# Output of a DFT surrogate for real and hypothetical materials (not calculations)

According to ML-r²SCAN, Ac2Ce3Cu3B6Os6 in Cm, No. 8 has an interband ε_2 at 3 eV of 16.
At the ML-r²SCAN level, Hf3Ag2Cu in P-3m1, No. 164 shows an interband ε_2 at 3 eV of 9.
According to ML-r²SCAN, Gd3NiPd in C2/m, No. 12 has an interband ε_2 at 3 eV of 10.
At the ML-r²SCAN level, LaNi2Mg in Pmmn, No. 59 shows an interband ε_2 at 3 eV of 12.